Surrogate-model predictions

We ran ML-estimated r2SCAN+rVV10 on the Ti<sub>2</sub>N(111) (anti-rutile type)/Cd(0001) interface (remark: this method has passed no lab check, and failed one on pairs that react) and found that its work of separation is 1.7 J/m². We ran ML-estimated r2SCAN+rVV10 on P2<sub>1</sub>/c MoO<sub>2</sub>(010) on P3<sub>2</sub>21 SiO<sub>2</sub>(10-10) (remark: this method failed a lab check: work of separation) and found that its work of separation is 2 J/m². We ran ML-estimated r2SCAN+rVV10 on P4/nmm TaMoN(001) on P4/mcc TaTe<sub>4</sub>(100) and found that its work of separation is 1 J/m². When P4<sub>2</sub>/mnm CoGa<sub>3</sub>(111) on Cmmm BiTi<sub>8</sub>O<sub>7</sub>(010) is calculated with ML-estimated r2SCAN+rVV10, the work of separation is 1.6 J/m². We ran ML-estimated r2SCAN+rVV10 on the B-terminated YB<sub>2</sub>(0001) (aluminium diboride type)/Na(110) interface (remark: this method has passed no lab check, and failed one on pairs that react) and found that its work of separation is 2.5 J/m². When Pm-3m ThRh<sub>3</sub>(111) on P6<sub>3</sub>/mmc Zn(0001) is calculated with ML-estimated r2SCAN+rVV10, the work of separation is 2.8 J/m². When P6/mmm ZrB2(10-11) on F-43m YNiBi(110) is calculated with ML-estimated r2SCAN+rVV10 (remark: this method failed a lab check: work of separation), the work of separation is 2.3 J/m². When P-42<sub>1</sub>c Pd<sub>4</sub>Se(110) on Fm-3m NbC(100) is calculated with ML-estimated r2SCAN+rVV10, the work of separation is 3 J/m². When P6<sub>3</sub>/mmc Ti<sub>2</sub>GaC(0001) on P4/mbm RbAlF<sub>4</sub>(100) is calculated with ML-estimated r2SCAN+rVV10 (remark: this method failed a lab check: work of separation), the work of separation is 1 J/m². When R-3 CaPdF6(01-12) on P63/mmc MgMoN2(0001) is calculated with ML-estimated r2SCAN+rVV10, the work of separation is 4.9 J/m². When R-3m AgScO<sub>2</sub>(0001) on Fdd2 Au<sub>2</sub>O<sub>3</sub>(100) is calculated with ML-estimated r2SCAN+rVV10, the work of separation is 1.9 J/m². We ran ML-estimated r2SCAN+rVV10 on Im-3m K(110) on Pna2<sub>1</sub> CdP<sub>2</sub>(100) (remark: this method failed a lab check: work of separation) and found that its work of separation is 0.7 J/m². We ran ML-estimated r2SCAN+rVV10 on P6<sub>3</sub>/mmc Cr<sub>2</sub>AlC(0001) on P2<sub>1</sub>2<sub>1</sub>2<sub>1</sub> GeF<sub>2</sub>(101) (remark: this method failed a lab check: work of separation) and found that its work of separation is 1.9 J/m². We ran ML-estimated r2SCAN+rVV10 on Pm-3m MgPd(100) on P2<sub>1</sub>3 ZrOS(100) (remark: this method failed a lab check: work of separation) and found that its work of separation is 1.6 J/m². When I4<sub>1</sub>/amd ScVO<sub>4</sub>(101) on I4<sub>1</sub>/amd HfSiO<sub>4</sub>(101) is calculated with ML-estimated r2SCAN+rVV10, the work of separation is 3 J/m². We ran ML-estimated r2SCAN+rVV10 on P6<sub>3</sub>/mmc V<sub>2</sub>AlC(0001) on F-43m BeTe(111)B (remark: this method failed a lab check: work of separation) and found that its work of separation is 2.1 J/m². We ran ML-estimated r2SCAN+rVV10 on P4<sub>2</sub>/mmc PtS(100) on F-43m GaSb(110) and found that its work of separation is 1.3 J/m². When Pm-3m FeRh(100) on I4/mcm TlInSe2(211) is calculated with ML-estimated r2SCAN+rVV10 (remark: this method failed a lab check: work of separation), the work of separation is 2.3 J/m². When Cmcm CaTi<sub>2</sub>O<sub>4</sub>(001) on Pm-3m HfRu(110) is calculated with ML-estimated r2SCAN+rVV10, the work of separation is 2.3 J/m². We ran ML-estimated r2SCAN+rVV10 on P-43m Cu3VS4(110) on Pnma CaTiO3(100) and found that its work of separation is 0.9 J/m². We ran ML-estimated r2SCAN+rVV10 on F-43m GaSb(100) on P4/nmm ThOS(001) and found that its work of separation is 0.4 J/m². We ran ML-estimated r2SCAN+rVV10 on P63/mmc Zr(0001) on P63/mmc Cr2AlC(0001) and found that its work of separation is 4.6 J/m². When P6<sub>3</sub>/mcm Y<sub>5</sub>Si<sub>3</sub>(10-10) on P4/nmm LaOBr(001) is calculated with ML-estimated r2SCAN+rVV10 (remark: this method failed a lab check: work of separation), the work of separation is 0.6 J/m². When R-3m RbTmO<sub>2</sub>(0001) on Pbcm TlF(001) is calculated with ML-estimated r2SCAN+rVV10, the work of separation is 0.3 J/m². We ran ML-estimated r2SCAN+rVV10 on P-3m1 SrZn2P2(0001) on I4/mmm Sr4As2O(001) and found that its work of separation is 1.1 J/m². When I4/mcm Ta<sub>2</sub>B(101) on P6/mmm VB<sub>2</sub>(10-12) is calculated with ML-estimated r2SCAN+rVV10, the work of separation is 4.8 J/m². When I-42d ZnSnP<sub>2</sub>(110) on C2/c MgGeO<sub>3</sub>(110) is calculated with ML-estimated r2SCAN+rVV10, the work of separation is 0.6 J/m². We ran ML-estimated r2SCAN+rVV10 on Fm-3m Co2MnAl(111) on Fm-3m K2PdCl6(111) (remark: this method failed a lab check: work of separation) and found that its work of separation is 2.1 J/m². When P21/c Pd7Se2(100) on Fd-3m LaRu2(111) is calculated with ML-estimated r2SCAN+rVV10, the work of separation is 3.5 J/m². When P4/mmm CoPt(101) on P-6m2 TaN(10-11) is calculated with ML-estimated r2SCAN+rVV10, the work of separation is 4.4 J/m². We ran ML-estimated r2SCAN+rVV10 on the Al-terminated Ti<sub>2</sub>AlN(0001) (211 MAX type)/Nb(110) interface (remark: this method has passed no lab check, and failed one on pairs that react) and found that its work of separation is 3.7 J/m². We ran ML-estimated r2SCAN+rVV10 on P63/mmc SrIn2P2(0001) on I-42d CuInSe2(101) and found that its work of separation is 1.3 J/m².